Values estimated by a neural network for materials that may not exist

## Si3Ge(112) [diamond structure (110)]/InGaO3(11-20)
ML-r2SCAN+rVV10 with HSE06 band edges results
valence offset (film less substrate): 3.23 eV

## SiGe(110)/TiO2(110) (P42/mnm)
ML-r2SCAN+rVV10 with HSE06 band edges results
valence offset (film less substrate): 2.78 eV

## Fm-3m BaF2(110) on Pm-3m BaSnO3(100)
ML-r2SCAN+rVV10 with HSE06 band edges results
valence offset (film less substrate): -2.65 eV

## Fm-3m CaTe(100) on Fd-3m MgAl2O4(100)
ML-r2SCAN+rVV10 with HSE06 band edges results
valence offset (film less substrate): 3.74 eV

## HfSe3(001)/Mg2Si(110)
ML-r2SCAN+rVV10 with HSE06 band edges results
valence offset (film less substrate): -0.33 eV

## LiH(100)/CrN(100)
ML-r2SCAN+rVV10 with HSE06 band edges results
valence offset (film less substrate): -1.75 eV

## F-43m BP(110) on P-3m1 SrZn2As2(10-11)
ML-r2SCAN+rVV10 with HSE06 band edges results
valence offset (film less substrate): -0.98 eV

## CdCN2(01-12)/Nb2O5(100)
ML-r2SCAN+rVV10 with HSE06 band edges results
valence offset (film less substrate): 2.11 eV

## P-4m2 Si3Ge(112) [diamond structure (110)] on I41/amd HfSiO4(100)
ML-r2SCAN+rVV10 with HSE06 band edges results
valence offset (film less substrate): 4.82 eV

## TiCoSb(100)/rhombohedral LaAlO3(01-12)
ML-r2SCAN+rVV10 with HSE06 band edges results
valence offset (film less substrate): 2.14 eV

## InGaP2(100) [zincblende (110)]/Ag3PO4(100)
ML-r2SCAN+rVV10 with HSE06 band edges results
valence offset (film less substrate): 1.03 eV

## Fm-3m RbBr(100) on F-43m InP(110)
ML-r2SCAN+rVV10 with HSE06 band edges results
valence offset (film less substrate): -2.12 eV

## InGaAs2(100) [zincblende (110)]/rhombohedral CaTiO3(11-20), fit 2
ML-r2SCAN+rVV10 with HSE06 band edges results
valence offset (film less substrate): 3.30 eV

## C2/m MgV2O6(001) on P63mc AlN(11-20)
ML-r2SCAN+rVV10 with HSE06 band edges results
valence offset (film less substrate): -1.58 eV

## MnTe(10-10)/In4Te3(010)
ML-r2SCAN+rVV10 with HSE06 band edges results
valence offset (film less substrate): -0.47 eV

## Rb2O(100)/NaI(100)
ML-r2SCAN+rVV10 with HSE06 band edges results
valence offset (film less substrate): 3.63 eV

## BP(111)B/Ba3MgNb2O9(0001)
ML-r2SCAN+rVV10 with HSE06 band edges results
valence offset (film less substrate): 3.25 eV

## cubic GeTe(100)/ZnTe(100)
ML-r2SCAN+rVV10 with HSE06 band edges results
valence offset (film less substrate): 0.56 eV

## ZnSiO3(100)/BaMg2As2(0001)
ML-r2SCAN+rVV10 with HSE06 band edges results
valence offset (film less substrate): -3.55 eV

## P42/mnm GeO2(100) on Fd-3m La2Hf2O7(110)
ML-r2SCAN+rVV10 with HSE06 band edges results
valence offset (film less substrate): -1.36 eV

## Gd2Sn2O7(110)/Mg3BN3(10-10)
ML-r2SCAN+rVV10 with HSE06 band edges results
remark: 4f levels left out
valence offset (film less substrate): -2.22 eV

## I41/amd ZrSiO4(110) on P4/nmm BaZrN2(001)
ML-r2SCAN+rVV10 with HSE06 band edges results
valence offset (film less substrate): -5.27 eV

## KAuO2(011)/BaSiO3(001)
ML-r2SCAN+rVV10 with HSE06 band edges results
valence offset (film less substrate): 0.96 eV

## Fm-3m LiI(100) on Fm-3m LaP(100)
ML-r2SCAN+rVV10 with HSE06 band edges results
valence offset (film less substrate): -1.94 eV